Estimated by a model fitted to DFT

HoMg (100) on a Hf (0001) substrate was studied in ML-r2SCAN+rVV10, where its work of separation equals 2.7 J/m².

Within ML-r2SCAN+rVV10, P63/mmc Re(10-11) on P4/nmm SnO(001) (remark: this method failed a lab check: work of separation) is found to have a work of separation of 1.7 J/m².

Within ML-r2SCAN+rVV10, Zr$_2$Se (010) on a Ba$_2$Bi$_2$O$_5$ (100) substrate (remark: this method failed a lab check: work of separation) is found to have a work of separation of 2 J/m².

Within ML-r2SCAN+rVV10, MoP (10$\bar{1}$0) on a Cr$_3$C$_2$ (001) substrate is found to have a work of separation of 3.8 J/m².

Within ML-r2SCAN+rVV10, P4/mmm NbIr(110) on Pnma ZrPtGe(100) is found to have a work of separation of 4.4 J/m².

CdCl$_2$ (0001) on a ScAlN$_2$ (010) [wurtzite (10-10)] substrate was studied in ML-r2SCAN+rVV10, where its work of separation equals 0.6 J/m².

an Os (0001) coating on corundum-structured In$_2$O$_3$ (11$\bar{2}$0) was studied in ML-r2SCAN+rVV10 (remark: this method failed a lab check: a work of adhesion's change between two substrates), where its work of separation equals 2 J/m².

Within ML-r2SCAN+rVV10, Ba$_3$SnO (111) on a Ta$_2$B (101) substrate is found to have a work of separation of 2.3 J/m².

Within ML-r2SCAN+rVV10, MgAu (100) on a ZnGa$_2$Te$_4$ (001) substrate (remark: this method failed a lab check: work of separation) is found to have a work of separation of 1.5 J/m².

Cu (111) on a ZrW$_2$ (100) substrate was studied in ML-r2SCAN+rVV10, where its work of separation equals 3.9 J/m².

I4/mmm Th2N2Te(103) on Immm Rb2PtS2(011) was studied in ML-r2SCAN+rVV10, where its work of separation equals 0.4 J/m².

TiIr$_3$ (100) on a RuO$_2$ (110) substrate was studied in ML-r2SCAN+rVV10, where its work of separation equals 3.9 J/m².

YGe (010) on a CoSi$_2$ (111) substrate was studied in ML-r2SCAN+rVV10, where its work of separation equals 2.4 J/m².

PtS$_2$ (0001) on a NaF (100) substrate was studied in ML-r2SCAN+rVV10, where its work of separation equals 0.3 J/m².

Within ML-r2SCAN+rVV10, Nb$_3$Au (100) on a MgS (100) substrate (remark: this method failed a lab check: work of separation) is found to have a work of separation of 1.5 J/m².

Pd$_4$S (110) on an YGa$_2$ (0001) substrate was studied in ML-r2SCAN+rVV10, where its work of separation equals 4 J/m².

an AgMg (110) coating on InTaO$_4$ (010) was studied in ML-r2SCAN+rVV10 (remark: this method failed a lab check: a work of adhesion's change between two substrates), where its work of separation equals 1.8 J/m².

Within ML-r2SCAN+rVV10, P4/nmm LaCuOS(101) on R-3c AlF3(0001) is found to have a work of separation of 1.2 J/m².

Within ML-r2SCAN+rVV10, ZrS (001) on a LiAlGe (110) substrate (remark: this method failed a lab check: work of separation) is found to have a work of separation of 0.5 J/m².

LaMg$_2$ (100) on a TiC (100) substrate was studied in ML-r2SCAN+rVV10, where its work of separation equals 2.2 J/m².

Within ML-r2SCAN+rVV10, CdTe (100) on a MnF$_2$ (110) substrate is found to have a work of separation of 0.5 J/m².

Within ML-r2SCAN+rVV10, Pm-3m NdHg(110) on Fm-3m NiSi2(111) is found to have a work of separation of 2.4 J/m².

Within ML-r2SCAN+rVV10, AcOBr (001) on a Ge (110) substrate is found to have a work of separation of 0.2 J/m².

Within ML-r2SCAN+rVV10, FeNi (001) on a HfTe$_2$ (0001) substrate is found to have a work of separation of 0.8 J/m².